Surrogate-model predictions

We ran surrogate r²SCAN+rVV10 on P6/mmm TaB2(0001) on Fm-3m Na2Se(111) (remark: this method failed a lab check: work of separation) and found that its work of separation is 0.62 J/m². When HfB2 (0001) on Bi2Te2S (0001) is calculated with surrogate r²SCAN+rVV10 (remark: this method failed a lab check: work of separation), the work of separation is 2.19 J/m². When Pt2Si (101) on Ni3Sn4 (001) is calculated with surrogate r²SCAN+rVV10, the work of separation is 2.22 J/m². We ran surrogate r²SCAN+rVV10 on FeNi3 (100) on TiSi2 (010) (Cmcm) and found that its work of separation is 6.07 J/m². We ran surrogate r²SCAN+rVV10 on TiW (100) [bcc (100)] on HoRh (100) and found that its work of separation is 4.64 J/m². When MnPS3 (001) on Mg3Nb6O11 (0001) is calculated with surrogate r²SCAN+rVV10, the work of separation is 0.83 J/m². When Cmc21 WP2(010) on Pmn21 Cu3PSe4(010) is calculated with surrogate r²SCAN+rVV10 (remark: this method failed a lab check: work of separation), the work of separation is 0.58 J/m². We ran surrogate r²SCAN+rVV10 on P21212 Pd7Se4(110) on Cmc21 HfGeTe4(010) (remark: this method failed a lab check: work of separation) and found that its work of separation is 0.78 J/m².